Estimates for ideal, clean interfaces

formula  theory  remark  interfacial work of separation [J m-2]
ScAl₃(110)/PdCoO₂(011̄2)  ML-estimated r²SCAN+rVV10  -  2.86
cubic CdS(110)/Cu₂GeS₃(010)  ML-estimated r²SCAN+rVV10  -  0.49
Pd(111)/TaTe₂(201̄)  ML-estimated r²SCAN+rVV10  -  1.75
Zr₃AlN(001)/PdTe(101̄0)  ML-estimated r²SCAN+rVV10  -  2.5
MnGa(001)/YIr₂(111)  ML-estimated r²SCAN+rVV10  -  3.66
Ni₃S₂(101̄1)/AuSn(101̄0)  ML-estimated r²SCAN+rVV10  -  1.05
Ba₄Sb₂O(001)/InS(100)  ML-estimated r²SCAN+rVV10  -  0.87
hexagonal C(0001)/Rh₂P(111)  ML-estimated r²SCAN+rVV10  -  0.61
Hf₂Ge(211)/body-centered cubic W(110)  ML-estimated r²SCAN+rVV10  -  4.86
Cmcm TiSi2(010) on Im-3m Na(110)  ML-estimated r²SCAN+rVV10  -  1.48
Pnnm OsP2(101) on Fd-3m MgAl2O4(100)  ML-estimated r²SCAN+rVV10  -  1.98
Sr(101̄0)/NdGa₂(0001)  ML-estimated r²SCAN+rVV10  -  1.91
P-3m1 Nd2O2S(0001) on P2/c ZnWO4(110)  ML-estimated r²SCAN+rVV10  -  1.19
LaPd₃(111)/V₂AlC(0001)  ML-estimated r²SCAN+rVV10  -  3.75
YF₃(111) covered by Y(0001)  ML-estimated r²SCAN+rVV10  this method failed a lab check: a work of adhesion's change between two substrates  1.21
MnPd(101)/Hf(0001)  ML-estimated r²SCAN+rVV10  -  3.97